We used a machine-learned model to estimate what the named method would give for every value below; these are not calculations or measurements. Some random noise has been added.

Entry for V(110)/NiSi2(110) (fluorite structure) with Zr at 0.38 monolayer coverage between film and substrate (remark: not checked against measurements): ML-estimated r2SCAN relaxed separation work (lower of the values for leaving the impurity on the film or on the substrate) = 3.42 J/m2.
In this work, the energy of segregation (dopant at the optimal interface site minus dopant in the semiconductor) for O at an interstitial site at the interface that Si(001) forms with amorphous HfSiO4 (remark: an idealized interface; a learned potential made the glass) at the ML-estimated r2SCAN level is -0.99 eV.
With the ML-estimated HSE06 functional, the stepwise interstitial binding energy for the complex formed when one Mn atom in an interstitial position joins the As2V cluster in silicon (remark: all defects neutral) works out to about 2.9 eV.
For a single N atom replacing O directly beside the Hf_i defect in litharge-type SnO, the ML-estimated HSE06 neutral-pair binding energy (positive when the pair is more stable than its separate neutral parts) is 1.1 eV.
If ML-estimated HSE06 is used for one F atom in an interstitial position added to a cluster of three Te substituted next to a vacancy in silicon (remark: all defects neutral), the resulting interstitial trapping energy is 3.0 eV.
Modelling the Zr(0001)/Ti-ended aluminium diboride-type TiB2(0001) boundary decorated with N at a coverage of 1.08 ML (remark: this method has passed no lab check, and failed one on pairs that react) with ML-estimated r2SCAN+rVV10, one finds that the impurity-modified work of separation is 4.3 J/m2.
The ML-estimated HSE06 association energy (energy released on pairing, with all species neutral) for the nearest-neighbour configuration of a single C atom replacing Ge and the Sr-on-Ge substitution in Ge is 1.29 eV.
In ML-estimated r2SCAN, the dopant segregation energy (best interface site relative to the semiconductor interior, negative if the interface is preferred) associated with Zn substituting for Si at an interface site in the IrSn (relaxed from COD 1522618)/Si(001) stack (remark: an idealized interface) is about -2.2 eV.
Method: ML-estimated HSE06; property: neutral-pair binding energy (positive when the pair is more stable than its separate neutral parts); structure: the 1NN complex of a substitutional Fe atom with As occupying one Ge site in germanium; value: 1.5 eV.
With exchange and correlation described by ML-estimated r2SCAN, the interface segregation energy (referenced to the dopant inside the semiconductor, negative if the best interface site attracts it) for the Cl interstitial at the TiPdGe/Si(001) interface (remark: an idealized interface) is about -3.2 eV.
Entry for the first-neighbour pair formed by Fe at a site normally held by Ge and a single Bi atom replacing Ge in Ge (remark: all defects neutral): ML-estimated HSE06 defect-pair binding energy = 1.32 eV.
According to ML-estimated r2SCAN, the segregation energy (dopant energy at the best interface site minus that inside the semiconductor) for interstitial Zr at the Co/Ge(110) interface (remark: an idealized interface) equals -3.5 eV.
For InP (F-43m) containing F occupying one P site and Ta at an interstitial site as nearest neighbours, the defect binding energy (pair and separate parts all uncharged, positive means bound) expected from ML-estimated HSE06 is 2.3 eV.
We report the ML-estimated HSE06 neutral-pair binding energy (positive when the pair is more stable than its separate neutral parts) for the product of one Li atom in an interstitial position falling into a vacancy left by a missing Hf atom in monoclinic HfO2 as 5.64 eV.
